Surrogate-model predictions for known or invented materials (not simulated directly).

Compound; Symmetry; Method; Interband imaginary permittivity ε″ at 2 eV
Ba2LiAu3Al4; P-4m2; ML-r²SCAN; 15
Tc2Os3C; P-6m2; ML-r²SCAN; 29
tetragonal Ti4Sn5Al; P4/m; ML-r²SCAN; 22
tetragonal La5Mg4Sn; P4/mmm; ML-r²SCAN; 18
rhombohedral Cd3TiZr3O8; R-3m; ML-r²SCAN; 4.0
orthorhombic Pd2Cu2In3; Cmmm; ML-r²SCAN; 13
tetragonal Sr3AgNi2; P4/mmm; ML-r²SCAN; 12
hexagonal Y6Zr6Sb7O; P63/m; ML-r2SCAN+rVV10; 13
monoclinic Mg4SnAg; C2/c; ML-r²SCAN; 26
Pt4AuGa; P21/m; ML-r²SCAN; 19
hexagonal CaZn2As6; P63/mcm; ML-r2SCAN+rVV10; 8
hexagonal La7Co2Si6; P-6m2; ML-r²SCAN; 19
ZrTa16Mn7C8; P-62m; ML-r²SCAN; 24
orthorhombic Hf4Ru3Co; Pmmm; ML-r²SCAN; 20
triclinic LaMgCr; P-1; ML-r²SCAN; 20
monoclinic Ba2Ag3Zn4; P2/m; ML-r²SCAN; 12
orthorhombic SrTaRhCu; Amm2; ML-r²SCAN; 16
tetragonal NiMn2Pt; I-4m2; ML-r²SCAN; 33
monoclinic Ba4MgAu; P21/m; ML-r²SCAN; 8
tetragonal ScRhIrSi2; I-4m2; ML-r²SCAN; 18
Pd2Pt9Zn; P3m1; ML-r²SCAN; 20
rhombohedral Mn9In2Co8SnPd4; R-3m; ML-r²SCAN; 18
orthorhombic Ca3Au2Zn; Pnma; ML-r²SCAN; 10
tetragonal Sn2CoGa8; P4/mmm; ML-r²SCAN; 34